{"formula": "Na2In2S3 (1 0 -1)", "sg": "C2/m", "xc": "ML-r2SCAN", "IP [eV]": 4.90}
{"formula": "Sr2SO4 (0 0 1)", "sg": "I4/mmm", "xc": "ML-r2SCAN", "IP [eV]": 3.27}
{"formula": "Ti2O2(CoO3)", "sg": "P-1", "case": "(0 0 1)-oriented surface", "xc": "ML-r2SCAN", "IP [eV]": 5.39}
{"formula": "Ca2AgP (1 0 0)", "sg": "P2_1/m", "xc": "ML-r2SCAN", "IP [eV]": 2.98}
{"formula": "HgAl2S4 (0 1 0)", "sg": "Pc", "xc": "ML-r2SCAN+rVV10", "IP [eV]": 6.54}
{"formula": "GaNbN2 (0001)", "sg": "P6_3/mmc", "xc": "ML-r2SCAN", "IP [eV]": 4.63}
{"formula": "NdCuO3 (0 1 1)", "sg": "Pnma", "xc": "ML-r2SCAN+rVV10", "remark": "4f levels left out", "IP [eV]": 5.63}
{"formula": "Pb4Ti2Ta2O13 (1 0 0)", "sg": "C222_1", "xc": "ML-r2SCAN", "IP [eV]": 5.80}
{"formula": "Cr9Si2O15(CH3)2(PO3)", "sg": "P2_1/m", "case": "(0 0 1)-oriented surface", "xc": "ML-r2SCAN+U+rVV10", "IP [eV]": 5.76}
{"formula": "In4SnSe8 (11-20)", "sg": "R3m", "xc": "ML-r2SCAN+rVV10", "IP [eV]": 5.85}
{"formula": "MgMnAl5GaN8 (-1 1 1)", "sg": "P-1", "xc": "ML-r2SCAN", "IP [eV]": 4.55}
{"formula": "Zn4Se3S (0 2 1)", "sg": "Pmm2", "xc": "ML-r2SCAN+rVV10", "IP [eV]": 6.05}
{"formula": "SiAl4Se4 (1 1 0)", "sg": "I-4", "xc": "ML-r2SCAN", "IP [eV]": 5.65}
{"formula": "Rb2NaVO4 (1 2 0)", "sg": "Pmn2_1", "xc": "ML-r2SCAN", "IP [eV]": 4.33}
{"formula": "Cu2Hg2BaBe3Al2Te10", "sg": "C2", "case": "(10-1) surface", "xc": "ML-r2SCAN+rVV10", "IP [eV]": 5.06}
{"formula": "SrFeReO6 (0001)", "sg": "P312", "xc": "ML-r2SCAN", "IP [eV]": 4.10}
{"formula": "KNaBi2V2O8 (0 0 1)", "sg": "P4/nmm", "xc": "ML-r2SCAN", "IP [eV]": 2.42}
{"formula": "ScIn3S6 (1 0 -1)", "sg": "P2_1/m", "xc": "ML-r2SCAN+rVV10", "IP [eV]": 6.26}
{"formula": "BeHfN2", "sg": "R-3m", "case": "(10-14) surface", "xc": "ML-r2SCAN", "IP [eV]": 4.49}
{"formula": "NiZn3O4 (0 1 0)", "sg": "Pmc2_1", "xc": "ML-r2SCAN", "IP [eV]": 5.39}
{"formula": "In3AsSe3 (0 1 0)", "sg": "Cm", "xc": "ML-r2SCAN+rVV10", "IP [eV]": 5.63}
{"formula": "La4Au2O9 (0 0 1)", "sg": "P-42_1c", "xc": "ML-r2SCAN", "IP [eV]": 4.69}
{"formula": "RbRhS2 (10-14)", "sg": "R-3m", "xc": "ML-r2SCAN", "IP [eV]": 3.65}
{"formula": "CsEuAsSe3", "sg": "P21/c", "case": "(10-1) surface", "xc": "ML-r2SCAN+rVV10", "IP [eV]": 2.54}
{"formula": "WMoSe2S2", "sg": "Pmma", "case": "(100) surface", "xc": "ML-r2SCAN+rVV10", "IP [eV]": 5.43}
{"formula": "Ga2GeO5", "sg": "Pnnm", "case": "(110) surface", "xc": "ML-r2SCAN", "IP [eV]": 7.91}
{"formula": "Nb3N5 (1 3 0)", "sg": "Cmcm", "xc": "ML-r2SCAN+rVV10", "IP [eV]": 5.47}
{"formula": "RbHgScTe3", "sg": "Cmcm", "case": "(011) surface", "xc": "ML-r2SCAN+rVV10", "IP [eV]": 4.83}
{"formula": "Mg2Ga2Se2S3 (10-14)", "sg": "P-3m1", "xc": "ML-r2SCAN+rVV10", "IP [eV]": 5.76}
{"formula": "AgNi(SO4)2 (0 1 1)", "sg": "P-1", "xc": "ML-r2SCAN", "IP [eV]": 7.99}
{"formula": "Au2InLaO4 (10-11)", "sg": "P-3m1", "xc": "ML-r2SCAN", "IP [eV]": 4.48}
{"formula": "GaTaO4", "sg": "C2/m", "case": "(001) surface", "xc": "ML-r2SCAN+rVV10", "IP [eV]": 7.18}